Estimates, from a fitted model

Columns: ML-estimated bandgap [eV]; ML-estimated linear coefficient of thermal expansion [10⁻⁶/K]; ML-estimated thermal conductivity [W/mK]
Sc3CdF11: 7.97, 8.7, 2.46
Mg2O6TaY: 4.91, 8.6, 3.71
Lu1 Na1 Te2: 2.30, 18.6, 1.84
RbSi5AlO12: 7.56, 6.5, 2.56
Ce2 Cs1 S14 Sm1 Y6: 1.68, 11.2, 1.19
Be1 Ge1 Hg1 S5 Sr1: 2.81, 10.6, 0.79
CoBiS [Pbca]: 0.17, 11.7, 3.70
In13 Rb9 S24: 2.99, 19.5, 1.41